crystal & symmetry & method & Poisson ratio \\
\hline
V16Fe8P4Pt3S & P-6m2 & ML-r²SCAN & 0.273 \\